Machine-learning estimates, not calculations

Formula & Space group & Case & Functional & Remark & Result \\
\hline
zinc-blende BAs & - & diffusion of the $\mathrm{Ti_{B}}$-$\mathrm{Va_{B}}$ complex, charge state +1 & ML-estimated r²SCAN & - & migration barrier 4.08 eV \\
rutile TiO$_{2}$ & - & potassium-manganese pair ($\mathrm{K_{i}}$–$\mathrm{Mn_{i}}$) & ML-predicted HSE06 & shallow levels aren't counted & (2+/1+) defect level above the top of the valence band 2.8 eV \\
ZnGaInO$_{4}$ & No. 10 & magnesium-manganese pair ($\mathrm{Mg_{Ga}}$–$\mathrm{Mn_{Zn}}$), ordered mixed crystal & surrogate HSE06 & - & binding energy ($\mathrm{Mg_{Ga}}$′ + $\mathrm{Mn_{Zn}}^{•}$ -> ($\mathrm{Mg_{Ga}}$-$\mathrm{Mn_{Zn}}$)$^{×}$, energy cost of separating the pair) 0.5 eV \\
wurtzite GaN & No. 186 & scandium-iron pair ($\mathrm{Sc_{Ga}}$–$\mathrm{Fe_{i}}$) & ML-predicted HSE06 & - & binding energy (neutral defects, energy cost of separating the pair) 0.34 eV \\
monoclinic HfO2 & P21/c & Se on O's site next to interstitial N & surrogate HSE06 & shallow levels aren't counted & (1+/1−) defect level above the top of the valence band 2.78 eV \\
beta-Ga$_{2}$O$_{3}$ & No. 12 & niobium-hydrogen pair ($\mathrm{Nb_{Ga}}$–$\mathrm{H_{i}}$) & surrogate HSE06 & - & binding energy ($\mathrm{Nb_{Ga}}^{×}$ + $\mathrm{H_{i}}^{•}$ -> ($\mathrm{Nb_{Ga}}$-$\mathrm{H_{i}}$)$^{•}$, energy cost of separating the pair) 0.12 eV \\
cubic CdTe & - & beryllium-fluorine pair ($\mathrm{Be_{Cd}}$–$\mathrm{F_{Te}}$) & surrogate HSE06 & - & binding energy (neutral defects, energy cost of separating the pair) 0.11 eV \\
tungstenite (WS$_{2}$) & No. 194 & beryllium-vacancy pair ($\mathrm{Be_{W}}$–$\mathrm{Va_{S}}$) & estimated HSE06 & shallow levels aren't counted & (2−/3−) defect level above the top of the valence band 1.13 eV \\
Cu2O & Pn-3m & Mo on Cu's site next to Ti on Cu's site & surrogate HSE06 & - & binding energy (neutral defects, energy cost of separating the pair) 0.37 eV \\
fluorite-type CoSi$_{2}$ & - & diffusion of the $\mathrm{Li_{Si}}$-$\mathrm{Va_{Si}}$ complex & surrogate r²SCAN & - & migration barrier 1.53 eV \\
2H-AlN & - & zirconium-carbon pair ($\mathrm{Zr_{Al}}$–$\mathrm{C_{i}}$) & ML-HSE06 & - & binding energy (neutral defects, energy cost of separating the pair) 2.65 eV \\
zinc-blende GaAs & No. 216 & tellurium-tungsten pair ($\mathrm{Te_{As}}$–$\mathrm{W_{Ga}}$) & ML-predicted HSE06 & shallow levels aren't counted & (1+/0) defect level above the top of the valence band 0.89 eV \\
ordered Hf$_{0.5}$Zr$_{0.5}$O$_{2}$ & No. 7 & calcium-carbon pair ($\mathrm{Ca_{Hf}}$–$\mathrm{C_{i}}$), ordered mixed crystal & ML-predicted HSE06 & shallow levels aren't counted & (1−/2−) defect level above the top of the valence band 3.46 eV \\
Si-I & - & silver-copper pair ($\mathrm{Ag_{Si}}$–$\mathrm{Cu_{i}}$) & estimated HSE06 & shallow levels aren't counted & (0/1−) defect level above the top of the valence band 0.75 eV \\
rhombohedral perovskite AlLaO$_{3}$ & - & calcium-nitrogen pair ($\mathrm{Ca_{Al}}$–$\mathrm{N_{O}}$) & estimated HSE06 & shallow levels aren't counted & (4+/3+) defect level above the top of the valence band 0.43 eV \\
cubic InP & No. 216 & nitrogen-zirconium pair ($\mathrm{N_{P}}$–$\mathrm{Zr_{In}}$) & ML-predicted HSE06 & - & binding energy ($\mathrm{N_{P}}^{×}$ + $\mathrm{Zr_{In}}^{•}$ -> ($\mathrm{N_{P}}$-$\mathrm{Zr_{In}}$)$^{•}$, energy cost of separating the pair) 0.06 eV \\
zinc-blende ZnSe & F-43m & Sn on Zn's site next to W on Zn's site & estimated HSE06 & shallow levels aren't counted & (4+/3+) defect level above the top of the valence band 0.42 eV \\
2H-MoS$_{2}$ & - & lanthanum-niobium pair ($\mathrm{La_{Mo}}$–$\mathrm{Nb_{Mo}}$) & estimated HSE06 & - & binding energy ($\mathrm{La_{Mo}}$′ + $\mathrm{Nb_{Mo}}$′ -> ($\mathrm{La_{Mo}}$-$\mathrm{Nb_{Mo}}$)′′, energy cost of separating the pair) -0.47 eV \\
quartz (SiO$_{2}$) & No. 154 & boron-niobium pair ($\mathrm{B_{Si}}$–$\mathrm{Nb_{Si}}$) & ML-HSE06 & shallow levels aren't counted & (1−/2−) defect level below the bottom of the conduction band 0.71 eV \\
B4 ZnO & - & nitrogen-tin pair ($\mathrm{N_{O}}$–$\mathrm{Sn_{Zn}}$) & surrogate HSE06 & - & binding energy ($\mathrm{N_{O}}$′ + $\mathrm{Sn_{Zn}}^{••}$ -> ($\mathrm{N_{O}}$-$\mathrm{Sn_{Zn}}$)$^{•}$, energy cost of separating the pair) 1.81 eV \\
cubic Y2O3 & Ia-3 & Mo on Y's site next to P on Y's site & ML-estimated HSE06 & shallow levels aren't counted & (0/1−) defect level above the top of the valence band 4.54 eV \\
beta-Si$_{3}$N$_{4}$ & - & vacancy-lithium pair ($\mathrm{Va_{N}}$–$\mathrm{Li_{i}}$) & estimated HSE06 & - & binding energy (neutral defects, energy cost of separating the pair) 4.19 eV \\
bixbyite In2O3 & Ia-3 & Ca on In's site next to interstitial Na & ML-HSE06 & shallow levels aren't counted & (1+/0) defect level above the top of the valence band 0.32 eV \\
monoclinic ZrO$_{2}$ & No. 14 & molybdenum-tantalum pair ($\mathrm{Mo_{Zr}}$–$\mathrm{Ta_{Zr}}$) & estimated HSE06 & shallow levels aren't counted & (0/1−) defect level above the top of the valence band 4.69 eV \\
4H-SiC & - & magnesium interstitial migration, charge state +2 & ML-predicted r²SCAN & - & migration barrier 2.46 eV \\
zinc-blende ZnTe & - & carbon-hydrogen pair ($\mathrm{C_{Zn}}$–$\mathrm{H_{i}}$) & ML-estimated HSE06 & shallow levels aren't counted & (1+/1−) defect level below the bottom of the conduction band 0.95 eV \\
α-Al2O3 & R-3c & Ag on Al's site next to Li on Al's site & estimated HSE06 & shallow levels aren't counted & (2+/1+) defect level above the top of the valence band 0.19 eV \\
HfSiO4 & I41/amd & vanadium migration by the interstitial mechanism, zircon-type, charge 0 & ML-predicted HSE06 & - & migration barrier 0.85 eV \\
rock-salt MgO & - & fluorine-selenium pair ($\mathrm{F_{O}}$–$\mathrm{Se_{O}}$) & ML-estimated HSE06 & shallow levels aren't counted & (3+/2+) defect level below the bottom of the conduction band 6.12 eV \\
rutile SnO$_{2}$ & - & vanadium interstitial migration, charge state +5 & ML-r²SCAN & - & migration barrier 0.65 eV \\
YF3 & Pnma & Cr migration by the interstitial mechanism, orthorhombic, charge 0 & ML-predicted r²SCAN & - & migration barrier 0.85 eV \\
c-BN & - & magnesium-vacancy pair ($\mathrm{Mg_{B}}$–$\mathrm{Va_{B}}$) & ML-predicted HSE06 & - & binding energy (neutral defects, energy cost of separating the pair) 2.29 eV \\